Estimates, from a fitted model

# ML-estimated high-frequency dielectric constant; ML-estimated melting point [kelvins]; ML-estimated total thermal conductivity [W/(m K)]
Br3CaNa, 2.85, 840, 0.9
O39Pr6W10, 3.82, 1400, 1.9
Ga4Ge5K3O19Y, 2.80, 1500, 2.5
Al0.4In0.6N (P63mc), 5.3, 2000, 22
Bi4Ge8Sb2Te17, 40.8, 780, 0.63
BiO6Sc3, 4.80, 2000, 2.5
Cs2BaP4O12, 2.41, 1100, 1.2
AuSi2, 17.7, 1100, 16